Estimated by a model fitted to DFT

formula	theory	remark	work of separation [J/m²]
Lu(0001) (P6$_3$/mmc)/CoSn$_2$(101) (I4/mcm)	ML-estimated r2SCAN+rVV10	-	2.82
BaAgP(10$\bar{1}$0) (P6$_3$/mmc)/B$_6$O(10$\bar{1}$1) (R$\bar{3}$m)	ML-estimated r2SCAN+rVV10	-	1.94
ZrTe$_3$(001) (P2$_1$/m)/TiIr$_3$(100) (Pm$\bar{3}$m)	ML-estimated r2SCAN+rVV10	-	2.32
Ti$_3$Al(0001) (P6$_3$/mmc)/TiGe$_2$(010) (Fddd)	ML-estimated r2SCAN+rVV10	-	3.4
LaGa$_2$(10$\bar{1}$2) (P6/mmm)/InGaSb$_2$(001) (P$\bar{4}$m2) [zincblende (100)]	ML-estimated r2SCAN+rVV10	this method failed a lab check: work of separation	1.96
HfSe$_3$(001) (P2$_1$/m)/ZnGa$_2$Se$_4$(100) (I$\bar{4}$)	ML-estimated r2SCAN+rVV10	-	0.19
TaS$_2$(0001) (P6$_3$/mmc)/YPd$_3$(110) (Pm$\bar{3}$m)	ML-estimated r2SCAN+rVV10	-	2
P63/mmc Dy(10-10) on Imma BaAg2(011)	ML-estimated r2SCAN+rVV10	-	1.43
Pnma PtSi(100) on Pm-3n Nb3Ge(100)	ML-estimated r2SCAN+rVV10	-	3.81
Cr$_3$C$_2$(001) (Pnma)/Cu$_2$GeTe$_3$(010) (Imm2)	ML-estimated r2SCAN+rVV10	-	2.21
Pm-3n Mo3Ge(100) on Pm-3m SrTl(111)	ML-estimated r2SCAN+rVV10	-	2.11
Pm-3m PdCu3(100) on I4/mmm TiAl3(001)	ML-estimated r2SCAN+rVV10	-	4.7
HfRu(111) (Pm$\bar{3}$m)/W(110) (Im$\bar{3}$m)	ML-estimated r2SCAN+rVV10	-	5.01
P3121 GeO2(10-10) on P42/mnm MnF2(101)	ML-estimated r2SCAN+rVV10	-	1.85
LaRh$_2$(110) (Fd$\bar{3}$m)/Ga$_2$O$_3$(01$\bar{1}$2) (R$\bar{3}$c)	ML-estimated r2SCAN+rVV10	this method failed a lab check: work of separation	2.37
4H SiC(0001)B/V$_2$O$_5$(001) (P2$_1$/m)	ML-estimated r2SCAN+rVV10	-	1.56
Pnma PtSi(100) on P-6m2 MoP(0001)	ML-estimated r2SCAN+rVV10	-	4.27
NdSe(100) (Fm$\bar{3}$m)/ZnS(110) (F$\bar{4}$3m)	ML-estimated r2SCAN+rVV10	this method failed a lab check: work of separation	0.7
P-62m Pt2Ge(10-10) on P213 RhSi(110)	ML-estimated r2SCAN+rVV10	-	3.07
I4/mmm Sr4P2O(001) on I41/a SrZnF4(001)	ML-estimated r2SCAN+rVV10	-	0.88
IrGe$_4$(10$\bar{1}$0) (P3$_1$21)/PrOCl(001) (P4/nmm)	ML-estimated r2SCAN+rVV10	this method failed a lab check: work of separation	0.36
HfB$_2$(11$\bar{2}$0) (P6/mmm)/SrO(100) (Fm$\bar{3}$m)	ML-estimated r2SCAN+rVV10	this method failed a lab check: work of separation	1.94
W$_2$B(001) (I4/mcm)/CaHBr(001) (P4/nmm)	ML-estimated r2SCAN+rVV10	this method failed a lab check: work of separation	0.4
Pt(110) (Fm$\bar{3}$m)/TlInS$_2$(10$\bar{1}$2) (P6$_3$/mmc)	ML-estimated r2SCAN+rVV10	this method failed a lab check: work of separation	2.22
La$_2$O$_2$S(01$\bar{1}$1) (P$\bar{3}$m1)/SrTiN$_2$(001) (P4/nmm)	ML-estimated r2SCAN+rVV10	-	0.96
Ta$_3$N$_5$(110) (Cmcm)/Sr$_3$BiN(100) (Pm$\bar{3}$m)	ML-estimated r2SCAN+rVV10	-	2.02
TbTe(100) (Fm$\bar{3}$m)/Re(10$\bar{1}$1) (P6$_3$/mmc)	ML-estimated r2SCAN+rVV10	-	2.41
Pm-3m ScAl3(100) on Fm-3m Pt(100)	ML-estimated r2SCAN+rVV10	-	6.46
Co$_2$MnAl(110) (Fm$\bar{3}$m)/CuInS$_2$(110) (I$\bar{4}$2d)	ML-estimated r2SCAN+rVV10	this method failed a lab check: work of separation	1.82
P-6m2 NbN(10-10) on R-3m CuAlO2(01-12)	ML-estimated r2SCAN+rVV10	this method failed a lab check: work of separation	1.96
PtSi(011) (Pnma)/Cu$_3$Sn(100) (Pmmn)	ML-estimated r2SCAN+rVV10	-	2.14
P63/mmc PtSn(10-10) on I4/mmm ZrAl3(001)	ML-estimated r2SCAN+rVV10	-	2.06